Estimated by a model fitted to DFT

When PbFCl-type LaSF(001) with an orthorhombic V₂B₃(111) overlayer is calculated with surrogate r²SCAN+rVV10 (remark: this method failed a lab check: work of separation), the work of separation is 1.26 J/m².

We ran surrogate r²SCAN+rVV10 on hexagonal Sc₂O₂S(0001) with a hexagonal MgB₂(10-11) overlayer (remark: this method failed a lab check: work of separation) and found that its work of separation is 0.92 J/m².

We ran surrogate r²SCAN+rVV10 on Al(001) on Ti-terminated Ti₅Si₃(10−11) (remark: this method has passed no lab check, and failed one on pairs that react) and found that its work of separation is 3.05 J/m².

When P63/mmc Ti2AlC(0001) on C2/m Sr2Ru3O10(10-1) is calculated with surrogate r²SCAN+rVV10, the work of separation is 6.68 J/m².